{"formula": "Im-3m Nb(110) on P-3m1 La2O2S(0001)", "xc": "ML-r2SCAN+rVV10 with HSE06 band edges", "remark": "this method failed a lab check", "φ_Bn [eV]": 0.74}
{"formula": "Ir₃Ru₂", "sg": "I4/mmm, no. 139", "case": "(105) surface plane", "xc": "ML-r2SCAN", "γ_surf [J/m^2]": 2.77}